Machine-learning estimates, not calculations

[estimated HSE06] monoclinic HfO2, As occupying one Hf site adjacent to Fe substituting for Hf (remark: shallow levels aren't counted): transition level above valence band (-1/-3) = 3.7 eV
[ML-HSE06] 3C-SiC (F-43m), substitutional Zn on the Si site with the C-on-Si substitution as its nearest neighbour (remark: shallow levels aren't counted): transition level above valence band (0/-1) = 0.5 eV
[ML-predicted HSE06] β-Ga2O3, substitutional C on the Ga site in the first coordination shell of an extra Li atom between lattice sites (remark: shallow levels aren't counted): +2/0 level, VBM-referenced = 3.91 eV
[ML-predicted HSE06] diamond cubic Si (Fd-3m), Pt_Si-N_i complex (remark: shallow levels aren't counted): ε(+1/0) − E_V = 0.34 eV
[ML-HSE06] Hf0.5Zr0.5O2 in hafnia's polar orthorhombic form, with Hf and Zr in alternate (001) planes, single In atom replacing Zr paired with Y occupying one Hf site at nearest-neighbour distance (remark: shallow levels aren't counted): transition level above valence band (+1/0) = 0.51 eV
[ML-estimated HSE06] m-ZrO2, arsenic substituting for zirconium next to tin in place of one zirconium atom (remark: shallow levels aren't counted): ε(+1/-1) referenced to the valence band edge = 3.18 eV
[surrogate HSE06] alpha-GaN, complex of the Zn-on-Ga substitution and the O interstitial at nearest-neighbour separation (remark: shallow levels aren't counted): 0/-1 level relative to the VBM = 1.26 eV
[ML-HSE06] low quartz (SiO2), K replacing a Si atom paired with a vacancy on the Si site (remark: shallow levels aren't counted): thermodynamic charge transition level (-4/-5) from the valence band = 6.49 eV
[ML-predicted HSE06] α-Al2O3, substitutional As on the O site and Hf at a site normally held by Al on neighbouring sites (remark: shallow levels aren't counted): +6/+5 level relative to the VBM = 0.05 eV
[surrogate HSE06] zinc-blende BN, Ag occupying one B site and the Al_B substitutional defect on neighbouring sites (remark: shallow levels aren't counted): transition level above valence band (+1/0) = 0.39 eV